## BiCa2LaO6 (R3)
ML-r2SCAN results
highest phonon frequency: 615 cm-1

## SrNd2S2Se2 (Cccm)
ML-r2SCAN+rVV10 results
highest phonon frequency: 319 cm-1

## ZnScInTeSe3 (#1)
ML-r2SCAN+rVV10 results
highest phonon frequency: 292 cm-1

## intermetallic TbRhGa2 (#63)
ML-r2SCAN results
highest phonon frequency: 219 cm-1

## Mg(CH3)Br (#36)
ML-r2SCAN+rVV10 results
highest phonon frequency: 3376 cm-1

## Sr3InO3Cl3 (#13)
ML-r2SCAN results
highest phonon frequency: 603 cm-1

## SbXeF7 (#14)
ML-r2SCAN+rVV10 results
highest phonon frequency: 717 cm-1

## Sn2(CCl2)F2 (P-1)
ML-r2SCAN results
highest phonon frequency: 1381 cm-1

## calcium hydride CaH2 (#62)
ML-r2SCAN results
highest phonon frequency: 1257 cm-1

## manganese nickel tin oxide Mn2NiSnO4 (#11)
ML-r2SCAN+U results
highest phonon frequency: 595 cm-1

## Ca6Mn3Sn5Sb7P (Cmc21)
ML-r2SCAN+rVV10 results
highest phonon frequency: 296 cm-1

## La2GeCCl2O8 (Cm)
ML-r2SCAN results
highest phonon frequency: 1594 cm-1

## CuAlO(SbO4) (P21/c)
ML-r2SCAN results
highest phonon frequency: 910 cm-1

## NiSbAsO6 (#163)
ML-r2SCAN+U results
highest phonon frequency: 746 cm-1

## Sr2Ca2P2O (#139)
ML-r2SCAN+rVV10 results
highest phonon frequency: 490 cm-1

## SrMgAg2Au2F12 (P4/m)
ML-r2SCAN+U results
highest phonon frequency: 593 cm-1